- Ca<sub>4</sub>MgNiS<sub>12</sub>I<sub>2</sub> (P-1): ML-r2SCAN estimated min. direct gap (incl. SOC) 1.25 eV